Properties predicted by machine learning for possibly hypothetical materials (not calculations).

ML-r²SCAN with HSE06 band edges predicts that substitutional C on the S site in IrSbS (Pbca) (at the chemical potential limit most favorable to the defect) (remark: further charges may be stable) has a formation energy with Fermi level in mid gap of 3.78 eV.
ML-r²SCAN with HSE06 band edges gives substitutional Na on the Cd site in GaCdPS (R3m) (at the chemical potential limit most favorable to the defect) (remark: further charges may be stable) a formation energy with Fermi level in mid gap of 0.94 eV.